formula	space group	system	theory	change of the net moment by a vacancy [μB]
Sc3Ta5N8	R-3m	neutral N vacancy	ML-r2SCAN	0.001
Y6Mg2ON	Fm-3m	neutral O vacancy	ML-r2SCAN	0.009